Surrogate-model predictions

ML-r²SCAN+rVV10 run on SrPd2(111) [Fd-3m] grown on PrCd(111) [Pm-3m] finished: work of separation (WoS) = 2.6 J/m^2
ML-r²SCAN+rVV10 run on K3P(10-10) [P6_3/mmc] grown on Ag2SO4(001) [Fddd] finished: work of separation (WoS) = 0.9 J/m^2